compound & space group & case & theory & remark & result \\
\hline
La$_2$Te$_2$O$_{12}$S$_2$ & No. 1 & - & ML-r2SCAN+rVV10 & - & estimated band gap 2.42 eV \\
tetragonal CuAlSe$_2$(110) grown on tetragonal BaTe$_2$(100) & - & - & ML-r2SCAN+rVV10 & this method failed a lab check & work of separation 0.51 J/m² \\
stannic selenide & No. 14 & Sn-site Al (AlSn) & an ML model of the study of a defect (r2SCAN+rVV10, against HSE06's band edges, with one trapped carrier's self-interaction removed) & further charges may be stable & defect's formation energy in mid-gap, under the growth that favours it 0.32 eV \\
FeOCl-type hafnium chloronitride & - & - & ML-HSE & - & estimated band gap 3.48 eV \\
(0001) Bi$_3$La$_5$Br surface & No. 193 & - & ML-r2SCAN+rVV10 & - & work function 2.69 eV \\
amorphous Al44Mg43As13 oxide & - & - & ML-HSE & a learned potential made the glass & estimated gap with tail states 4.71 eV \\
glassy Te$_{48}$S$_{37}$Ge$_{15}$ & - & - & ML-r2SCAN+rVV10 & a learned potential made the glass & density 4.38 g/cm³ \\
ZnSr$_2$Se$_3$ & No. 62 & - & ML-HSE & - & electronic permittivity 5.44 \\
La$_2$Se$_3$O$_{10}$ & No. 15 & - & ML-r²SCAN & - & electronic permittivity 3.35 \\
amorphous Hf67Al25Zr8 oxynitride with 32% N & - & - & ML-r2SCAN with HSE06's shift & a learned potential made the glass; this method failed a lab check & estimated Tauc gap 3.70 eV \\
HfBi$_2$CaO$_6$ & No. 146 & Ca on the Bi site (CaBi), growth conditions giving the lowest defect formation energy & ML-r2SCAN with HSE06 band edges & further charges may be stable & formation energy with Fermi level in mid gap -0.45 eV \\
rock-salt MgO(100)/kesterite Cu$_2$ZnSnS$_4$(001) heterostructure, fit 2 & - & - & ML-r2SCAN+rVV10 with HSE06 band edges & - & valence offset (film less substrate) -2.06 eV \\
Nb$_3$OSe$_3$ & No. 11 & - & ML-HSE & - & estimated band gap 0.00 eV \\
Co$_8$Mn$_3$Si$_5$ & No. 221 & neutral missing Mn atom (VMn), Mn-rich conditions & ML-r²SCAN & - & formation energy 1.73 eV \\
film of Ce(001) on Ga-terminated Ti$_2$GaC(0001) (211 MAX type) & - & - & ML-r2SCAN+rVV10 & this method failed a lab check & work of separation 2.85 J/m² \\
single-layer ZrNCl contacted by Zn(0001) & - & - & ML-r2SCAN+rVV10 & - & unrelaxed work of separation 0.31 J/m² \\